Properties predicted by machine learning for materials that may not exist

Within ML-r2SCAN with HSE06's shift, amorphous GeSbTeSe (atomic ratio Ge:Sb:Te:Se = 6:17:42:35) (remark: a learned potential made the glass; this method failed a lab check) is found to have a predicted Tauc gap of 0.82 eV.